Estimates for ideal, clean interfaces

Within estimated r²SCAN+rVV10, Pm-3m YPd3(100) on Pm-3m ScAl3(111) is found to have an interfacial work of separation of 3.77 J/m2.
Within estimated r²SCAN+rVV10, P63/mmc NbSe2(0001) on top of P-3m1 Pd3P2S8(0001) (remark: this method failed a lab check: work of separation) is found to have an interfacial work of separation of 0.15 J/m2.
P63/mmc Ti2AlC(0001) on Fm-3m YH2(111) was studied in estimated r²SCAN+rVV10, where its interfacial work of separation equals 2.27 J/m2.
Pa-3 PdSb2(110) on top of Fd-3m Si(110) was studied in estimated r²SCAN+rVV10 (remark: this method failed a lab check: work of separation), where its interfacial work of separation equals 2.29 J/m2.
Within estimated r²SCAN+rVV10, P-3m1 Sc2C(01-11) on top of Pnma TiB(210) is found to have an interfacial work of separation of 3.1 J/m2.
Pm-3m VIr3(111) on Fm-3m BaO(100) was studied in estimated r²SCAN+rVV10 (remark: this method failed a lab check: work of separation), where its interfacial work of separation equals 1.32 J/m2.
Pd(111) on TeO2(101) (paratellurite structure) was studied in estimated r²SCAN+rVV10 (remark: this method failed a lab check: a work of adhesion's change between two substrates), where its interfacial work of separation equals 1.11 J/m2.
I4/mmm TiAl3(001) on top of P-43m Cu3NbS4(100) was studied in estimated r²SCAN+rVV10 (remark: this method failed a lab check: work of separation), where its interfacial work of separation equals 1.82 J/m2.
Within estimated r²SCAN+rVV10, I4/mcm Ta2B(101) on Pm-3m FeNi3(100) is found to have an interfacial work of separation of 4.62 J/m2.
Pm-3m TiRu(111) on top of P6/mmm YCo5(0001) was studied in estimated r²SCAN+rVV10, where its interfacial work of separation equals 4.27 J/m2.
Within estimated r²SCAN+rVV10, Cmcm TiSi2(001) on top of I-42d CdSiAs2(110) (remark: this method failed a lab check: work of separation) is found to have an interfacial work of separation of 1.31 J/m2.
Fm-3m NiSi2(111) on top of Pm-3m Ba3SnO(111) was studied in estimated r²SCAN+rVV10, where its interfacial work of separation equals 1.96 J/m2.
P4132 Ta3Al2C(100) on Pm-3m ZrRu(100) was studied in estimated r²SCAN+rVV10, where its interfacial work of separation equals 5.6 J/m2.
Within estimated r²SCAN+rVV10, R-3m B6O(01-12) on top of I-42d CuBS2(101) is found to have an interfacial work of separation of 2.27 J/m2.
Within estimated r²SCAN+rVV10, Pm-3m NbIr3(110) on top of Pnma MoO3(100) (remark: this method failed a lab check: work of separation) is found to have an interfacial work of separation of 2.16 J/m2.
I4/m Ti4O5(001) on top of P4/ncc Sr3SiO5(101) was studied in estimated r²SCAN+rVV10 (remark: this method failed a lab check: work of separation), where its interfacial work of separation equals 1.79 J/m2.
P42/n Zr3Ge(100) on top of Fm-3m SrO(100) was studied in estimated r²SCAN+rVV10 (remark: this method failed a lab check: work of separation), where its interfacial work of separation equals 1.38 J/m2.
Sr(001) on YAlO3(100) (orthorhombic perovskite structure) was studied in estimated r²SCAN+rVV10 (remark: this method failed a lab check: a work of adhesion's change between two substrates), where its interfacial work of separation equals 0.89 J/m2.
Fm-3m Ca(111) on top of P63mc InN(0001)A was studied in estimated r²SCAN+rVV10 (remark: this method failed a lab check: work of separation), where its interfacial work of separation equals 2.34 J/m2.
Within estimated r²SCAN+rVV10, the Sn-terminated CaSnO3(010)/W(110) interface (remark: this method failed a lab check: a work of adhesion's change between two substrates) is found to have an interfacial work of separation of 3.15 J/m2.
Within estimated r²SCAN+rVV10, Pa-3 PdSb2(110) on top of P-3m1 Co2AlSi2(11-20) is found to have an interfacial work of separation of 2.4 J/m2.
Fd-3m ScNi2(110) on top of P4/mmm CuAu(110) was studied in estimated r²SCAN+rVV10, where its interfacial work of separation equals 3.54 J/m2.
Within estimated r²SCAN+rVV10, Pm-3n V3Ge(110) on top of Cmcm Pd3Te2(010) is found to have an interfacial work of separation of 3.95 J/m2.
P-3m1 NiTe2(0001) on top of R-3m NaErS2(10-11) was studied in estimated r²SCAN+rVV10 (remark: this method failed a lab check: work of separation), where its interfacial work of separation equals 0.41 J/m2.
the Al-terminated Ti2AlC(0001)/Au(001) interface was studied in estimated r²SCAN+rVV10 (remark: this method has passed no lab check, and failed one on pairs that react), where its interfacial work of separation equals 3.14 J/m2.
Within estimated r²SCAN+rVV10, P4/nmm TaMoN(001) on P4/mmm K2PdCl4(001) (remark: this method failed a lab check: work of separation) is found to have an interfacial work of separation of 0.92 J/m2.
Within estimated r²SCAN+rVV10, Pm-3m LuMg(100) on top of I41/amd Mo2N(101) is found to have an interfacial work of separation of 4.07 J/m2.
Pm-3m RbAu(110) on top of Pbam Bi2Al4O9(010) was studied in estimated r²SCAN+rVV10, where its interfacial work of separation equals 0.74 J/m2.
Within estimated r²SCAN+rVV10, Fm-3m Th(100) on top of P6/mmm LaCu2(0001) is found to have an interfacial work of separation of 2.87 J/m2.
P63/mmc Be(10-11) on top of P63/mmc Ti3AlC2(0001) was studied in estimated r²SCAN+rVV10, where its interfacial work of separation equals 4.24 J/m2.
I4/mmm TiAl3(112) on I41/amd Sn(101) was studied in estimated r²SCAN+rVV10, where its interfacial work of separation equals 1.67 J/m2.
Fm-3m ThP(100) on top of I41/amd Sn(110) was studied in estimated r²SCAN+rVV10, where its interfacial work of separation equals 1.24 J/m2.